A fitted model's guesses for materials that may not exist (not simulated directly):

crystal & functional & remark & result \\
\hline
interface of Ga$_{0.25}$In$_{0.75}$As with In$_{0.125}$Al$_{0.875}$As$_{0.625}$Sb$_{0.375}$, coherently strained to (001)-oriented GaP & ML-HSE06+SOC & this method failed a lab check & conduction band step from In$_{0.75}$Ga$_{0.25}$As to In$_{0.125}$Al$_{0.875}$As$_{0.625}$Sb$_{0.375}$ 0.24 eV \\
InAs0.0625P0.9375/Zn0.125Cd0.875S on Ge(001) & ML-HSE06+SOC & this method failed a lab check & conduction band step from InAs$_{0.0625}$P$_{0.9375}$ to Zn$_{0.125}$Cd$_{0.875}$S -0.25 eV \\
interface of CdS$_{0.375}$Se$_{0.5625}$Te$_{0.0625}$ with Cd$_{0.25}$Zn$_{0.75}$Te, coherently strained to (001)-oriented ZnTe & ML-HSE06+SOC & this method failed a lab check & conduction band step from CdS$_{0.375}$Se$_{0.5625}$Te$_{0.0625}$ to Zn$_{0.75}$Cd$_{0.25}$Te 1.14 eV \\
interface of Mg$_{0.875}$Cd$_{0.125}$Se with Ga$_{0.6875}$In$_{0.3125}$P, coherently strained to (001)-oriented InP & ML-HSE06+SOC & this method failed a lab check & conduction band step from Cd$_{0.125}$Mg$_{0.875}$Se to In$_{0.3125}$Ga$_{0.6875}$P -0.36 eV \\